Values estimated by a neural network for materials that may not exist (not calculations).

formula  functional  remark  separation work [J m⁻²]
monoclinic Pd7Se2(001)/hexagonal Ru(10-10)  ML-r2SCAN+rVV10  this method failed a lab check  3.8
cubic YPt3(110)/rhombohedral Ba2BiSbO6(11-20)  ML-r2SCAN+rVV10  this method failed a lab check  2.1
orthorhombic Ba2ZnAs2(110)/cubic InP(110)  ML-r2SCAN+rVV10  this method failed a lab check  0.7
Pmmn Cu3Al(100) on Ama2 Sr2GeSe4(010)  ML-r2SCAN+rVV10  this method failed a lab check  0.7